Crystal  Space group  Theory  Result
Ru6Sn5  C2/c, no. 15  ML-r²SCAN  mean linear CTE at 300 K 9.5 10⁻⁶/K
TiCoRu2Al2  P-3m1, no. 164  ML-r²SCAN, quasi-harmonic to first order  r²SCAN orientation-averaged coefficient of linear thermal expansion at 300 K 7.7 10⁻⁶/K
Sb4O9  R-3  ML-r²SCAN+rVV10, quasi-harmonic to first order  r²SCAN orientation-averaged coefficient of linear thermal expansion at 300 K 5.0 10⁻⁶/K
SbAsS3  Cmc2_1, no. 36  ML-r²SCAN  mean linear CTE at 300 K 18.9 10⁻⁶/K
Y2Ge2O7  Fd-3m, no. 227  ML-r²SCAN  mean linear CTE at 300 K 7.3 10⁻⁶/K
RaY2ZnO5  Pnma, no. 62  ML-r²SCAN  mean linear CTE at 300 K 10.9 10⁻⁶/K
Cu2Ir  Cmcm, no. 63  ML-r²SCAN, quasi-harmonic to first order  r²SCAN orientation-averaged coefficient of linear thermal expansion at 300 K 11.2 10⁻⁶/K
Lu2H3As3O9  P3m1  ML-r²SCAN  mean linear CTE at 300 K 8.1 10⁻⁶/K
Sr6HfSe2N6O3  P2_1/c, no. 14  ML-r²SCAN  mean linear CTE at 300 K 10.8 10⁻⁶/K
MnIrCoSi  F-43m, no. 216  ML-r²SCAN  mean linear CTE at 300 K 8.3 10⁻⁶/K
ZrV5Ni6Ge3B6  R-3m, no. 166  ML-r²SCAN  mean linear CTE at 300 K 8.4 10⁻⁶/K
GeTiO3  P21/c  ML-r²SCAN+U  mean linear CTE at 300 K 10.4 10⁻⁶/K
TbSmP2O8  I222, no. 23  ML-r²SCAN  mean linear CTE at 300 K 6.5 10⁻⁶/K
GaSbO4  C2/m, no. 12  ML-r²SCAN  mean linear CTE at 300 K 4.3 10⁻⁶/K
CaPO3  Pnma, no. 62  ML-r²SCAN+U  mean linear CTE at 300 K 13.9 10⁻⁶/K
La10Fe7Co3B36  P2/m, no. 10  ML-r²SCAN, quasi-harmonic to first order  r²SCAN orientation-averaged coefficient of linear thermal expansion at 300 K 7.1 10⁻⁶/K
KLaMo2O8  P4/mmm, no. 123  ML-r²SCAN, quasi-harmonic to first order  r²SCAN orientation-averaged coefficient of linear thermal expansion at 300 K 15.2 10⁻⁶/K
ZnRh2SnO6  P2/c  ML-r²SCAN, quasi-harmonic to first order  r²SCAN orientation-averaged coefficient of linear thermal expansion at 300 K 6.0 10⁻⁶/K
Li3AlP2  Cmce, no. 64  ML-r²SCAN+rVV10, quasi-harmonic to first order  r²SCAN orientation-averaged coefficient of linear thermal expansion at 300 K 20.1 10⁻⁶/K
LuLa3O6  Ibam, no. 72  ML-r²SCAN, quasi-harmonic to first order  r²SCAN orientation-averaged coefficient of linear thermal expansion at 300 K 7.4 10⁻⁶/K
Y3HfN4  C2/m, no. 12  ML-r²SCAN  mean linear CTE at 300 K 7.5 10⁻⁶/K
Cr2CoMo14Ru7  R-3m, no. 166  ML-r²SCAN, quasi-harmonic to first order  r²SCAN orientation-averaged coefficient of linear thermal expansion at 300 K 6.5 10⁻⁶/K
Nb3S  P42/nbc  ML-r²SCAN  mean linear CTE at 300 K 8.0 10⁻⁶/K
FeAl2SnO6  P1, no. 1  ML-r²SCAN+U  mean linear CTE at 300 K 6.5 10⁻⁶/K
Sm6Ti3Fe5P7  P4/nmm, no. 129  ML-r²SCAN, quasi-harmonic to first order  r²SCAN orientation-averaged coefficient of linear thermal expansion at 300 K 10.2 10⁻⁶/K
La2Zn15Ru2  R-3m, no. 166  ML-r²SCAN, quasi-harmonic to first order  r²SCAN orientation-averaged coefficient of linear thermal expansion at 300 K 16.2 10⁻⁶/K
NdRu2O5  Pnma, no. 62  ML-r²SCAN  mean linear CTE at 300 K 6.1 10⁻⁶/K
Ca31ZnO32  Pm-3m  ML-r²SCAN  mean linear CTE at 300 K 12.2 10⁻⁶/K
Ac2SnGe5TeO4  Fmm2, no. 42  ML-r²SCAN, quasi-harmonic to first order  r²SCAN orientation-averaged coefficient of linear thermal expansion at 300 K 10.7 10⁻⁶/K
Zr3W3C  Fd-3m  ML-r²SCAN, quasi-harmonic to first order  r²SCAN orientation-averaged coefficient of linear thermal expansion at 300 K 5.2 10⁻⁶/K
Mg2TiTl4Pb4O10  P4_322, no. 95  ML-r²SCAN, quasi-harmonic to first order  r²SCAN orientation-averaged coefficient of linear thermal expansion at 300 K 13.8 10⁻⁶/K
CaNiC  P4_2/mmc, no. 131  ML-r²SCAN  mean linear CTE at 300 K 8.1 10⁻⁶/K